Estimates for ideal, clean interfaces

crystal & functional & remark & result \\
\hline
Cmcm BaPd(010)/P42/mnm SnO2(100) stack & ML-predicted r2SCAN+rVV10 & this method failed a lab check: work of separation & work of separation (WoS) 1.36 J/m2 \\
R-3m B13C2(0001)/R-3 ZnSnF6(01-12) stack & ML-predicted r2SCAN+rVV10 & this method failed a lab check: work of separation & work of separation (WoS) 1.11 J/m2 \\
Pm-3n Cr3Si(111)/Fm-3m PbTe(100) stack & ML-predicted r2SCAN+rVV10 & this method failed a lab check: work of separation & work of separation (WoS) 2.29 J/m2 \\
P63/mmc Ru2B3(10-12)/P4/mmm TaRu(110) stack & ML-predicted r2SCAN+rVV10 & - & work of separation (WoS) 4.93 J/m2 \\
P-62m Pd2Si(10-10)/Fm-3m ZrO2(110) stack & ML-predicted r2SCAN+rVV10 & this method failed a lab check: work of separation & work of separation (WoS) 1.64 J/m2 \\
P63/m Ti3Se4(10-10)/Pm-3m NiAl(110) stack & ML-predicted r2SCAN+rVV10 & - & work of separation (WoS) 1.42 J/m2 \\
Fdd2 PtF4(110) on Pc Ag2ZnSiO4(010) & ML-predicted r2SCAN+rVV10 & - & work of separation (WoS) 1.49 J/m2 \\
Fm-3m Co2FeAl(110)/P-6m2 TaN(10-10) stack & ML-predicted r2SCAN+rVV10 & - & work of separation (WoS) 2.61 J/m2 \\
Pm-3m MgAu(110)/I4/mmm MoSi2(110) stack & ML-predicted r2SCAN+rVV10 & - & work of separation (WoS) 2.25 J/m2 \\
I-42m Cu2CdSnTe4(001)/R-3m LaCuO2(01-12) stack & ML-predicted r2SCAN+rVV10 & - & work of separation (WoS) 0.61 J/m2 \\
Pnma TiB(001)/P-3m1 CaMg2As2(0001) stack & ML-predicted r2SCAN+rVV10 & this method failed a lab check: work of separation & work of separation (WoS) 1.79 J/m2 \\
I41md NbAs(001)/R-3m Ti5Al2C3(0001) stack & ML-predicted r2SCAN+rVV10 & - & work of separation (WoS) 4.13 J/m2 \\
Sr(001)/C-terminated WC(0001) stack & ML-predicted r2SCAN+rVV10 & this method has passed no lab check, and failed one on pairs that react & interfacial cleavage energy 3.06 J/m2 \\
Fm-3m CsH(110)/P42/mnm ZnF2(100) stack & ML-predicted r2SCAN+rVV10 & - & work of separation (WoS) 1.31 J/m2 \\
Fd-3m PrPt2(100)/Fm-3m Al(100) stack & ML-predicted r2SCAN+rVV10 & - & work of separation (WoS) 3.49 J/m2 \\
Fm-3m LaSe(100)/F-43m AlP(100) stack & ML-predicted r2SCAN+rVV10 & this method failed a lab check: work of separation & work of separation (WoS) 1.43 J/m2 \\
Fd-3m ScNi2(100)/I41/a CaZnF4(001) stack & ML-predicted r2SCAN+rVV10 & this method failed a lab check: work of separation & work of separation (WoS) 1.82 J/m2 \\
Fm-3m Cu(100)/P4/mbm Hf3Si2(111) stack & ML-predicted r2SCAN+rVV10 & - & work of separation (WoS) 3.34 J/m2 \\
Pm-3m MgAu(100)/P4/nmm WO3(001) stack & ML-predicted r2SCAN+rVV10 & this method failed a lab check: work of separation & work of separation (WoS) 1.63 J/m2 \\
Fd-3m LaPt2(100)/P63/mmc Ta3AlC2(0001) stack & ML-predicted r2SCAN+rVV10 & - & work of separation (WoS) 3.63 J/m2 \\
P63/mmc TiSe(10-10)/I4/mmm BaO2(001) stack & ML-predicted r2SCAN+rVV10 & this method failed a lab check: work of separation & work of separation (WoS) 0.46 J/m2 \\
P-3m1 SiTe2(0001)/Pmc21 ScAlN2(110) [wurtzite (10-10)] stack & ML-predicted r2SCAN+rVV10 & this method failed a lab check: work of separation & work of separation (WoS) 0.66 J/m2 \\
I4/mmm Pt2Si(101)/C2/m In2Ge2O7(010) stack & ML-predicted r2SCAN+rVV10 & this method failed a lab check: work of separation & work of separation (WoS) 1.39 J/m2 \\
I4/mmm La2BiO2(101)/Fm-3m HfN(100) stack & ML-predicted r2SCAN+rVV10 & - & work of separation (WoS) 1.49 J/m2 \\